Machine-learning estimates, not calculations

With ML-predicted r2SCAN+rVV10, we obtain for Os(0001) on YB-ended YB2(11−21) (aluminium diboride structure) (remark: this method has passed no lab check, and failed one on pairs that react) a work of separation of 4.66 J/m^2. With ML-predicted r2SCAN+rVV10, we obtain for P4/mbm Nb3B2(111) on P-3m1 ZrTe2(0001) a work of separation of 1.64 J/m^2.